Values estimated by a neural network for materials that may not exist:

At the ML-r²SCAN level, the CuGa2O4 (110) surface (I41/amd, No. 141) shows a valence band maximum below the vacuum level of 6.09 eV.